According to ML-HSE, orthorhombic Sn3SrBaO8 in Pnn2 has a predicted energy gap of 3.09 eV. At the ML-HSE level, Ca5As2OSe in Cmc21 shows a predicted energy gap of 1.80 eV. At the ML-HSE level, triclinic SiH2TeO6 in P1 shows a predicted energy gap of 4.54 eV. According to ML-HSE, EuSn5RhF18 in P-3 has a predicted energy gap of 1.00 eV.